Formula	Symmetry	Case	Theory	Remark	Result
Ag₂InAlO₄	P3̄m1	N(O) defect	ML-r²SCAN with HSE06 band edges	further charges may be stable	(-1/0) level relative to the valence band maximum 0.88 eV
ErMg(100)/boron phosphate (100)	-	-	ML-r²SCAN+rVV10	this method failed a lab check	work per unit area to separate the interface into two free surfaces 1.61 J/m^2
Ga₁₃Nb₄Sb₁₃Te₇₀ glass (at.%)	-	-	ML-r²SCAN+rVV10	a learned potential made the glass	Young's modulus 22.5 GPa
Sr₄Zn₈SbPd₉Au₂	P1	-	ML-r2SCAN	-	compression modulus 86 GPa
Fm-3m MgSe(100) on I4/mmm Ca4As2O(001)	-	-	ML-r²SCAN+rVV10 with HSE06 band edges	-	valence-band offset (film minus the substrate) -0.88 eV
Zn2ZrO4	C2/m	Nb on Zr's site	ML-r²SCAN with HSE06 band edges	further charges may be stable	(0/+1) level relative to the valence band maximum 3.46 eV
MgAl5Cr3W	Immm	-	ML-r2SCAN	-	average linear thermal expansion coefficient at room temperature 11.6 ppm/K
La₄O₄Se₃(110) on trigonal praseodymium(III) oxide (0001), lattice match 2	-	-	ML-r²SCAN+rVV10 with HSE06 band edges	4f levels left out	valence-band offset (film minus the substrate) 1.54 eV
zinc(101̄0) contact to hafnium diselenide monolayer	-	-	ML-r²SCAN+rVV10 with HSE06 band edges	this method failed a lab check	electron barrier height 0.24 eV
TiRe on AlGaN2(000-1)	-	-	ML-r²SCAN with HSE06 band edges	this method failed a lab check	electron barrier height 1.66 eV
Sr2Ag2Al	C2/m	-	ML-r2SCAN	-	estimated band-gap energy 0.00 eV
amorphous Ba67Hf33 oxide	-	-	ML-r²SCAN with HSE06's shift	a learned potential made the glass; this method failed a lab check	estimated optical band gap (Tauc) 4.58 eV
CsRbSr₈Te₉	R3̄m	at T = 300 K	ML-r2SCAN	-	isotope-pure lattice thermal conductivity (LTC) 2.99 W/mK
Si₀.₇₁Y₀.₁₈Al₀.₁₁O₁.₃N₀.₃₇ glass	-	-	ML-r2SCAN	a learned potential made the glass	static relative permittivity 7.8
GaOBr	P4/nmm	-	ML-r2SCAN	-	shear modulus μ 19.0 GPa
Ga₄BAs₇Ir₁₂	I4₁22	-	ML-r2SCAN	-	shear modulus μ 75 GPa
YNiIO₆	P312	at T = 300 K	ML-r2SCAN	-	isotope-pure lattice thermal conductivity (LTC) 9.5 W/mK
interface of Zn₀.₅₆₂₅Mg₀.₄₃₇₅S₀.₃₁₂₅Se₀.₆₈₇₅ with Ga₀.₂₅In₀.₇₅P, pseudomorphic on GaAs(110)	-	-	ML-HSE06 + SOC	this method failed a lab check	conduction-band offset (second layer minus the first layer) -0.27 eV
NaPu2Se3	P-3m1	-	ML-r²SCAN+rVV10	-	estimated band-gap energy 0.00 eV
ZrNi₂Ga on a diamond(001) substrate	-	-	ML-r²SCAN with HSE06 band edges	this method failed a lab check	electron barrier height 4.15 eV
amorphous Sb46Se37Te17	-	-	ML-r²SCAN+rVV10	a learned potential made the glass	density 5.53 g/cm3
V₃Ir on a 6H-SiC(0001̄) substrate	-	-	ML-r²SCAN with HSE06 band edges	this method failed a lab check	electron barrier height 1.21 eV
Y₂MnMoFe₄	I4̄3m	-	ML-r2SCAN	-	plasma frequency ω_p 2.06 eV
Zr₄LiC₄	I4/m	-	ML-r2SCAN	-	plasma frequency ω_p 3.21 eV